rock-salt LiI(100)/cubic MgAl$_2$O$_4$(100) junction / ML-r2SCAN+rVV10 with HSE06 band edges / valence band discontinuity ΔE$_v$ (positive if higher in the film): 2.60 eV
rhombohedral KErS$_2$(0001)/rhombohedral Ga$_2$O$_3$(01$\bar{1}$2) junction / ML-r2SCAN+rVV10 with HSE06 band edges (remark: 4f levels left out) / valence band discontinuity ΔE$_v$ (positive if higher in the film): 4.12 eV
tetragonal ZnCN$_2$(110)/layered LiNbO$_2$(0001) junction / ML-r2SCAN+rVV10 with HSE06 band edges / valence band discontinuity ΔE$_v$ (positive if higher in the film): -3.54 eV
film of rhombohedral BaSnF6 (10-10) on ilmenite-type CaSnO3 (01-12) / ML-r2SCAN+rVV10 with HSE06 band edges / valence band discontinuity ΔE$_v$ (positive if higher in the film): -3.23 eV